Estimates for ideal, clean interfaces

ML-predicted r²SCAN+rVV10 gives Cr$_{5}$B$_{3}$(001) [I4/mcm]/PtSb(10$\bar{1}$0) [P6$_{3}$/mmc] a work of separation W$_{sep}$ of 3.3 J/m2.

ML-predicted r²SCAN+rVV10 predicts that MnGa(001) [P4/mmm]/LaCuOS(101) [P4/nmm] (remark: this method failed a lab check: work of separation) has a work of separation W$_{sep}$ of 1.8 J/m2.

ML-predicted r²SCAN+rVV10 gives Fm-3m SrO(100) on R-3m BaGeF6(10-10) a work of separation W$_{sep}$ of 0.4 J/m2.

ML-predicted r²SCAN+rVV10 gives Ta(100) [Im$\bar{3}$m]/TiW(111) [Fd$\bar{3}$m] [bcc (111)] a work of separation W$_{sep}$ of 4.8 J/m2.

ML-predicted r²SCAN+rVV10 gives ThP(100) [Fm$\bar{3}$m]/XeF$_{2}$(101) [I4/mmm] (remark: this method failed a lab check: work of separation) a work of separation W$_{sep}$ of 4.2 J/m2.

ML-predicted r²SCAN+rVV10 predicts that I41md NbP(101) on R-3m NaRhO2(10-14) (remark: this method failed a lab check: work of separation) has a work of separation W$_{sep}$ of 2 J/m2.

ML-predicted r²SCAN+rVV10 gives Ta(110) on a rock salt-type ZrC(110) substrate (remark: this method has passed no lab check, and failed one on pairs that react) a work of separation W$_{sep}$ of 4.9 J/m2.

ML-predicted r²SCAN+rVV10 predicts that Cmc21 WP2(021) on Pbca ZnSb(100) (remark: this method failed a lab check: work of separation) has a work of separation W$_{sep}$ of 0.9 J/m2.

ML-predicted r²SCAN+rVV10 predicts that P63/mmc NiSb(10-10) on Pm-3m ScRh3(100) has a work of separation W$_{sep}$ of 2.8 J/m2.

ML-predicted r²SCAN+rVV10 predicts that LaRh(111) [Cmcm]/BeS(110) [F$\bar{4}$3m] (remark: this method failed a lab check: work of separation) has a work of separation W$_{sep}$ of 0.9 J/m2.

ML-predicted r²SCAN+rVV10 gives Ag(110) [Fm$\bar{3}$m]/BaTe$_{2}$(100) [I4/mcm] (remark: this method failed a lab check: work of separation) a work of separation W$_{sep}$ of 1 J/m2.

ML-predicted r²SCAN+rVV10 predicts that CsBr(110) [Pm$\bar{3}$m]/CoCr$_{2}$O$_{4}$(110) [Fd$\bar{3}$m] has a work of separation W$_{sep}$ of 0.5 J/m2.

ML-predicted r²SCAN+rVV10 gives NbGe$_{2}$(0001) [P6$_{2}$22]/ZrB$_{2}$(0001) [P6/mmm] a work of separation W$_{sep}$ of 4.4 J/m2.

ML-predicted r²SCAN+rVV10 predicts that P212121 GeF2(101) on I-42d SiO2(101) has a work of separation W$_{sep}$ of 2.1 J/m2.

ML-predicted r²SCAN+rVV10 predicts that ZrB$_{2}$(11$\bar{2}$0) [P6/mmm]/Pd$_{2}$B(101) [Pnnm] has a work of separation W$_{sep}$ of 3.5 J/m2.

ML-predicted r²SCAN+rVV10 predicts that Nb$_{2}$AlC(0001) [P6$_{3}$/mmc]/Zr$_{3}$O(10$\bar{1}$1) [R$\bar{3}$c] has a work of separation W$_{sep}$ of 3.4 J/m2.

ML-predicted r²SCAN+rVV10 gives Ti$_{3}$O(10$\bar{1}$0) [P$\bar{3}$1c]/Ti$_{3}$B$_{4}$(001) [Immm] a work of separation W$_{sep}$ of 3.1 J/m2.

ML-predicted r²SCAN+rVV10 gives Mo$_{2}$C(111) [Pbcn]/MoO$_{2}$(001) [P4$_{2}$/mnm] a work of separation W$_{sep}$ of 2.9 J/m2.

ML-predicted r²SCAN+rVV10 predicts that Ir(001) on an Al-ended 312 MAX-type Ti$_{3}$AlC$_{2}$(0001) substrate (remark: this method has passed no lab check, and failed one on pairs that react) has a work of separation W$_{sep}$ of 5.7 J/m2.

ML-predicted r²SCAN+rVV10 predicts that Ni$_{3}$P(110) [I$\bar{4}$]/KHoS$_{2}$(10$\bar{1}$4) [R$\bar{3}$m] (remark: this method failed a lab check: work of separation) has a work of separation W$_{sep}$ of 1.1 J/m2.

ML-predicted r²SCAN+rVV10 predicts that Au(100) [Fm$\bar{3}$m]/YGe$_{3}$(001) [Cmcm] has a work of separation W$_{sep}$ of 2.2 J/m2.

ML-predicted r²SCAN+rVV10 predicts that CuAu(001) [P4/mmm]/WSi$_{2}$(101) [I4/mmm] has a work of separation W$_{sep}$ of 3.5 J/m2.

ML-predicted r²SCAN+rVV10 gives PtAl(100) [P2$_{1}$3]/Au(100) [Fm$\bar{3}$m] a work of separation W$_{sep}$ of 2.5 J/m2.

ML-predicted r²SCAN+rVV10 gives TaN(10$\bar{1}$1) [P$\bar{6}$m2]/Y$_{2}$C(0001) [R$\bar{3}$m] a work of separation W$_{sep}$ of 2.6 J/m2.

ML-predicted r²SCAN+rVV10 predicts that La(001) on a delafossite-type PdCoO$_{2}$(01$\bar{1}$1) substrate (remark: this method has passed no lab check, and failed one on pairs that react) has a work of separation W$_{sep}$ of 3.9 J/m2.

ML-predicted r²SCAN+rVV10 gives Hf$_{2}$Ge(101) [I4/mcm]/TiAl$_{3}$(112) [I4/mmm] a work of separation W$_{sep}$ of 2.9 J/m2.

ML-predicted r²SCAN+rVV10 predicts that P63/mmc Be(0001) on P63/mmc Ti2AlN(0001) has a work of separation W$_{sep}$ of 4.6 J/m2.

ML-predicted r²SCAN+rVV10 predicts that TaNi$_{2}$(110) [I4/mmm]/TiIr$_{3}$(100) [Pm$\bar{3}$m] has a work of separation W$_{sep}$ of 5.6 J/m2.

ML-predicted r²SCAN+rVV10 gives V$_{3}$B$_{2}$(201) [P4/mbm]/CdSiAs$_{2}$(110) [I$\bar{4}$2d] (remark: this method failed a lab check: work of separation) a work of separation W$_{sep}$ of 2.3 J/m2.

ML-predicted r²SCAN+rVV10 gives Te$_{2}$O$_{5}$(100) [P2$_{1}$]/SrSi$_{6}$N$_{8}$(010) [Imm2] a work of separation W$_{sep}$ of 3.4 J/m2.

ML-predicted r²SCAN+rVV10 predicts that P63/mcm Y5Ge3(10-10) on I4/mmm Cs2HgO2(001) (remark: this method failed a lab check: work of separation) has a work of separation W$_{sep}$ of 1.2 J/m2.

ML-predicted r²SCAN+rVV10 predicts that Ag(001) on a tungsten carbide-type MoC(10$\bar{1}$1) substrate (remark: this method has passed no lab check, and failed one on pairs that react) has a work of separation W$_{sep}$ of 2.3 J/m2.